Estimated by a model fitted to DFT

According to estimated r2SCAN+rVV10, aluminum(111) (Fm-3m) on a Sr3SnO(100) (Pm-3m) substrate has an ideal work of separation of 1.3 J m⁻².

According to estimated r2SCAN+rVV10, Fm-3m Pt(100) on Fm-3m KI(100) (remark: this method failed a lab check: work of separation) has an ideal work of separation of 0.79 J m⁻².

According to estimated r2SCAN+rVV10, niobium nitride (10-10) (P-6m2) on a strontium orthotitanate (001) (I4/mmm) substrate (remark: this method failed a lab check: work of separation) has an ideal work of separation of 0.73 J m⁻².

According to estimated r2SCAN+rVV10, rhodium(111) (Fm-3m) on a thallium bromide (100) (Pm-3m) substrate (remark: this method failed a lab check: work of separation) has an ideal work of separation of 0.83 J m⁻².

At the estimated r2SCAN+rVV10 level, Ni2In3(01-11) (P-3m1) on a magnesium(0001) (P6_3/mmc) substrate shows an ideal work of separation of 1.55 J m⁻².

According to estimated r2SCAN+rVV10, indium(101) (I4/mmm) on a strontium orthovanadate (0001) (R-3m) substrate (remark: this method failed a lab check: work of separation) has an ideal work of separation of 0.54 J m⁻².

According to estimated r2SCAN+rVV10, Zr3GeO8(001) (I-42m) on a tantalum oxynitride (11-1) (P2_1/c) substrate has an ideal work of separation of 2.29 J m⁻².

At the estimated r2SCAN+rVV10 level, strontium zirconate (010) (Pnma) on a PZT 50/50 (110) (I4mm) [perovskite (100)] substrate shows an ideal work of separation of 2.93 J m⁻².

According to estimated r2SCAN+rVV10, the sodium tantalate (010)–palladium(001) interface (remark: this method failed a lab check: a work of adhesion's change between two substrates) has an ideal work of separation of 0.79 J m⁻².

At the estimated r2SCAN+rVV10 level, VIr3(110) (Pm-3m) on a Nb3Au(100) (Pm-3n) substrate shows an ideal work of separation of 5.86 J m⁻².

At the estimated r2SCAN+rVV10 level, C2/c Cu6Sn5(001) on P6/mmm LaCu2(10-11) shows an ideal work of separation of 2.33 J m⁻².

According to estimated r2SCAN+rVV10, P-3m1 Ni2In3(01-11) on P63/mmc Cr2AlC(10-10) has an ideal work of separation of 1.82 J m⁻².